Crystal, Space group, System, Functional, Remark, Result
amorphous Ta₀.₅₂Sr₀.₃₉Sc₀.₀₉O₁.₃₂₇N₀.₃₃₂, -, -, ML-r²SCAN with HSE06's shift, a learned potential made the glass; this method failed a lab check, predicted optical gap E_opt from Tauc extrapolation 4.04 eV
amorphous Ge34Bi14Se52, -, -, ML-r²SCAN, a learned potential made the glass, ε(0) 20.4
VMoO₅(OH), "P-1, triclinic", "v_O[0], in the oxygen-rich limit", ML-r²SCAN, -, formation energy 2.06 eV
Y₃Al₅O₁₂, "Ia-3d, cubic", "V_O[0], in the oxygen-rich limit", ML-r²SCAN, -, formation energy 6.99 eV
MnCo, Immm, "Mn and Co on each other's sites, charge: 0", ML-r²SCAN, -, antisite pair formation energy (nearby sites) 0.52 eV
ordered K₀.₈Na₀.₂H, "R-3m, rhombohedral", -, ML-r²SCAN, -, electron effective mass m* 0.60 m_0
AlNi₄As₂, "P4₂/mnm, tetragonal", "Ni vacancy diffusion, path: the easiest", ML-r²SCAN on a learned potential's paths, -, E_m 0.97 eV
RbGd₂CuS₄ (130), "Cmcm, orthorhombic", from the bulk band edges, ML-HSE, -, ionisation energy 4.83 eV
GaHfBO₅, "P-1, triclinic", Si_B, ML-DD-RSH-CAM, further charges may be stable, (0/−) level relative to the valence band maximum 6.89 eV
TlPdPS4, I4/mcm, -, ML-HSE, -, high-frequency dielectric constant 5.84
ZrZn₃, "P-3m1, trigonal", -, ML-r²SCAN, -, E_f -0.25 eV atom⁻¹
Sn2OF5, C2/m, (11-2) surface, ML-r²SCAN, -, γ_surf 0.32 J/m2
LaGaO3/SrSnO3 on LaAl0.5Ga0.5O3(001), -, -, an ML model of a dielectric-dependent hybrid + spin-orbit coupling, this method failed a lab check, ΔE_c (second layer relative to the first layer) -1.63 eV
Cu₂GeO₄, "Fd-3m, cubic", "V_O[0], in the oxygen-rich limit", ML-r²SCAN, -, formation energy 3.07 eV
Sr₃H₆S₄O₁₄, "P-1, triclinic", -, ML-r²SCAN+rVV10, -, predicted band-gap energy 5.61 eV
ordered Hg₀.₁₂₅Zn₀.₈₇₅Se (331), "F-43m, cubic", -, ML-r²SCAN, -, γ_surf 0.45 J/m2
Y2Pt4AuSi3, P-4m2, -, ML-r²SCAN, -, Drude plasma energy ħΩ_p 4.46 eV
amorphous (SiO₂)₀.₇₈(Ta₂O₅)₀.₁₅₉(Y₂O₃)₀.₀₆₁, -, -, ML-HSE, a learned potential made the glass, predicted electronic gap counting tail states 5.20 eV
NdCrO4, I41/a, -, "ML-HSE06, on the structure from r²SCAN+U", -, high-frequency dielectric constant 4.48
Ba2SrCaS4, P2/m, at 300 K, ML-r²SCAN+rVV10, -, isotopically pure κ_ph 4.5 W/mK
crystalline Re₃MoC₄/amorphous Al₂O₃ interface, -, -, ML-r²SCAN, a learned potential made the glass; this method failed a lab check, WF_eff 4.36 eV
La2Sc2ZnNiS8, P21, -, ML-r²SCAN+rVV10, -, predicted band-gap energy 0.97 eV
La₂Ta₃GaSnN₂, "P3m1, trigonal", -, ML-r²SCAN, -, predicted band-gap energy 0.00 eV
HfSc₂V₅FeAu, "P1, triclinic", -, ML-r²SCAN, -, incompressibility 108 GPa
Dy2O3, Ia-3, "Dy migration by the interstitial mechanism, charge: 3, path: the easiest", ML-HSE06 on a learned potential's paths, -, E_m 1.61 eV
Cd₂MnO₂(ScO₃), "Pbam, orthorhombic", -, ML-r²SCAN+U and HSE06, -, high-frequency dielectric constant 4.67
Ca₁₂Ru₃MoO₂₈, "P1, triclinic", -, ML-r²SCAN, -, predicted band-gap energy 0.05 eV
LiBe₂GaSe₄, "P-1, triclinic", -, ML-r²SCAN+rVV10, -, hole effective mass m_h* 0.75 m_0
Er₃O₄F (111), "C2/c, monoclinic", -, ML-r²SCAN, 4f levels left out, ionisation energy 5.96 eV
monolayer BiOBr on Nb2CS2, -, -, ML-r²SCAN+rVV10, -, unrelaxed work of separation W_sep 0.25 J/m2
Ni₂RhGa, "P4/mmm, tetragonal", -, ML-r²SCAN, -, E_f -0.30 eV atom⁻¹
Pm-3m SrZrO3(110) on I4/mmm Th2N2Te(103), -, -, ML-r²SCAN+rVV10 with HSE06 band edges, -, ΔE_v (film relative to the substrate) -2.91 eV